ML-r2SCAN predicts that a (001)-oriented surface of BaGaCuS$_3$ in Pnma, #62 has a surface energy of 0.49 J/m².

ML-r2SCAN gives a (001)-oriented surface of TiCo$_4$Si$_3$ in P4/mmm, #123 a surface energy of 2.41 J/m².

ML-r2SCAN predicts that a (11$\bar{2}$0)-oriented surface of La$_2$Mn$_3$Ag$_9$Sb$_7$ in P$\bar{6}$, #174 has a surface energy of 0.68 J/m².

ML-r2SCAN gives a (301)-oriented surface of MnAg$_8$ in I4/mmm, #139 a surface energy of 0.99 J/m².

ML-r2SCAN+rVV10 gives a (100)-oriented surface of RuSnSi$_2$As$_5$ in Pca2$_1$, #29 a surface energy of 0.91 J/m².

ML-r2SCAN predicts that a (001)-oriented surface of Sc$_5$Co$_2$Te in I4/mcm, #140 has a surface energy of 0.67 J/m².

ML-r2SCAN gives a (20$\bar{2}$1)-oriented surface of CaP$_2$O$_6$ in P$\bar{3}$1m, #162 a surface energy of 0.78 J/m².

ML-r2SCAN predicts that the (110) surface of Pd8ZnIn2 in C2/m has a surface energy of 1.47 J/m².

ML-r2SCAN+U predicts that a (13$\bar{1}$)-oriented surface of C$_{12}$H$_{11}$ClO in Cc, #9 has a surface energy of 0.07 J/m².

ML-r2SCAN predicts that a (20$\bar{2}$1)-oriented surface of YAg$_2$Si$_3$ in P6/mmm, #191 has a surface energy of 0.83 J/m².

ML-r2SCAN predicts that a (201)-oriented surface of SrCuSi in Pnma, #62 has a surface energy of 0.76 J/m².

ML-r2SCAN predicts that a (001)-oriented surface of La$_8$CoNiIr$_2$ in Cmmm, #65 has a surface energy of 0.70 J/m².